Machine-learning estimates, not calculations

formula & functional & remark & result \\
\hline
cubic Ir(111) grown on rhombohedral PtTe(0001) & estimated r2SCAN+rVV10 & - & interface separation energy 1.93 J/m2 \\
orthorhombic Pd$_{3}$S(111) grown on rhombohedral NaN$_{3}$(01$\bar{1}$2) & estimated r2SCAN+rVV10 & this method failed a lab check: work of separation & interface separation energy 0.67 J/m2 \\
Sr(111) on TaB(111) (CrB structure) & estimated r2SCAN+rVV10 & this method has passed no lab check, and failed one on pairs that react & work of interfacial separation per unit area 2.07 J/m2 \\
cubic Nb(100) grown on tetragonal TaAs(101) & estimated r2SCAN+rVV10 & - & interface separation energy 4.09 J/m2 \\
P-6m2 TaN(10-10) on I41/amd Mo2N(100) & estimated r2SCAN+rVV10 & - & interface separation energy 3.83 J/m2 \\
orthorhombic Na$_{2}$PtO$_{2}$(001) grown on rhombohedral BaNiF$_{6}$(11$\bar{2}$0) & estimated r2SCAN+rVV10 & - & interface separation energy 1.69 J/m2 \\
Pm-3m HoTl(111) on Fm-3m ZrB12(111) & estimated r2SCAN+rVV10 & - & interface separation energy 3.7 J/m2 \\
I4/mcm Ni2B(110) on I4/mmm Li2CN2(100) & estimated r2SCAN+rVV10 & this method failed a lab check: work of separation & interface separation energy 1.14 J/m2 \\
Cmce KO(010) on Fm-3m K2O(110) & estimated r2SCAN+rVV10 & - & interface separation energy 0.58 J/m2 \\
cubic Ra(110) grown on hexagonal Ta$_{4}$AlC$_{3}$(0001) & estimated r2SCAN+rVV10 & - & interface separation energy 1.53 J/m2 \\
rhombohedral BaNiF$_{6}$(11$\bar{2}$0) grown on tetragonal ZnSb$_{2}$O$_{6}$(100) & estimated r2SCAN+rVV10 & - & interface separation energy 0.39 J/m2 \\
cubic Pd(110) grown on orthorhombic SrHfO$_{3}$(010) & estimated r2SCAN+rVV10 & this method failed a lab check: work of separation & interface separation energy 1.76 J/m2 \\